Values estimated by a neural network for possibly hypothetical materials (not calculations).

[ML-r2SCAN shifted to the HSE06 gap] Ba₄LaO₈Ta in Cmmm: double refraction for 589 nm light = 0.03
[ML-r²SCAN] VWZr in Imma: CIE L* = 83
[ML-r2SCAN+rVV10] Au₂CuLiS₄ in I4̄: volume per atom = 19 Å^3/atom
[ML-r2SCAN+rVV10] Ba14Zn3Bi5Pt3S16 in Cmc21: 12 component of the elastic stiffness tensor in Voigt notation = 31 GPa